## tetragonal Ca3ScN3 (P4/mmm, #123), (110) face
ML-r2SCAN+rVV10 results
VBM depth below vacuum: 2.95 eV

## tetragonal Mg2CdHgS4 (I-42m, #121), (001) face
ML-r2SCAN meta-GGA results
VBM depth below vacuum: 6.35 eV

## Si2RhO4 (C2/m), (201) surface
ML-r2SCAN+U results
VBM depth below vacuum: 5.79 eV

## tetragonal BaSrLa2S4F2 (P4/nmm, #129), (100) face
ML-r2SCAN meta-GGA results
VBM depth below vacuum: 5.12 eV

## tetragonal CdY4Si3O13 (I4cm, #108), (114) face
ML-r2SCAN meta-GGA results
VBM depth below vacuum: 6.08 eV

## CsMg4SbTe3 (P21), (010) surface
ML-r2SCAN meta-GGA results
VBM depth below vacuum: 4.24 eV

## cubic Ag3Ge2Si3P6 (I-43m, #217), (110) face
ML-r2SCAN meta-GGA results
VBM depth below vacuum: 5.24 eV

## AgBe3ZnO5 (R3m), (11-20) surface
ML-r2SCAN meta-GGA results
VBM depth below vacuum: 5.65 eV

## monoclinic Ge3Se7 (Cc, #9), (33-1) face
ML-r2SCAN+rVV10 results
VBM depth below vacuum: 5.68 eV

## CdIrI5 (P21), (001) surface
ML-r2SCAN meta-GGA results
VBM depth below vacuum: 6.01 eV

## monoclinic Zn2MnTa2O8 (C2/c, #15), (11-1) face
ML-r2SCAN+rVV10 results
VBM depth below vacuum: 5.06 eV

## cubic Ba2PbTiO6 (Fm-3m, #225), (110) face
ML-r2SCAN meta-GGA results
VBM depth below vacuum: 6.18 eV

## monoclinic C14H9CuNO5 (P2_1, #4), (001) face
ML-r2SCAN+rVV10 results
VBM depth below vacuum: 5.78 eV

## orthorhombic C7H9NO3 (P2_12_12_1, #19), (100) face
ML-r2SCAN meta-GGA results
VBM depth below vacuum: 5.66 eV

## orthorhombic Sr2Ga2S3O2 (Pbcm, #57), (111) face
ML-r2SCAN meta-GGA results
VBM depth below vacuum: 5.09 eV

## orthorhombic RbV2SbO8 (Pnma, #62), (001) face
ML-r2SCAN meta-GGA results
VBM depth below vacuum: 6.86 eV